Predictions of a model fitted to DFT for materials that may not exist.

a-SiO<sub>2</sub>/a-HfO<sub>2</sub> interface with Yb–Hg oxide interlayer (cation ratio 75:25)
functional: ML-DFT (r2SCAN)
remark: a learned potential made the glass; this method failed a lab check; the HfO2 is largely crystalline
threshold voltage shift: -0.550 V

a-SiO<sub>2</sub>/a-HfO<sub>2</sub> interface with La–Pm oxide interlayer (cation ratio 75:25)
functional: ML-DFT (r2SCAN)
remark: a learned potential made the glass; this method failed a lab check; the HfO2 is largely crystalline
threshold voltage shift: -0.626 V

amorphous SiO2/HfO2 with an oxide layer of 50% Cs and 50% Gd
functional: ML-DFT (r2SCAN)
remark: a learned potential made the glass; this method failed a lab check; the HfO2 is largely crystalline
threshold voltage shift: -1.185 V

amorphous SiO2/HfO2 with an oxide layer of 75% W and 25% Nb
functional: ML-DFT (r2SCAN)
remark: a learned potential made the glass; this method failed a lab check; the HfO2 is largely crystalline
threshold voltage shift: -0.204 V